Machine-learning estimates, not calculations

Compound & Theory & Remark & W$_{sep}$ [J/m^2] \\
\hline
Ti$_{6}$Ge$_{5}$(110)/LaZn(110) junction & surrogate r²SCAN+rVV10 & - & 2.49 \\
Cmmm CdUO4(010) on F-43m BN(110) & surrogate r²SCAN+rVV10 & - & 1.36 \\
VIr$_{3}$(110)/silver(100) junction & surrogate r²SCAN+rVV10 & - & 3.18 \\
MgAu(110)/ruthenium dioxide (101) junction & surrogate r²SCAN+rVV10 & - & 2.18 \\
Ba$_{2}$ZnN$_{2}$(110)/silver indium sulfide (101) junction & surrogate r²SCAN+rVV10 & - & 1.41 \\
Ibam V6Si5(010) on P41212 TeO2(100) & surrogate r²SCAN+rVV10 & this method failed a lab check: work of separation & 3.65 \\
YIr$_{2}$(100)/niobium-tin(111) junction & surrogate r²SCAN+rVV10 & - & 4.36 \\
LuRh$_{2}$(100)/niobium phosphide (001) junction & surrogate r²SCAN+rVV10 & - & 4.3 \\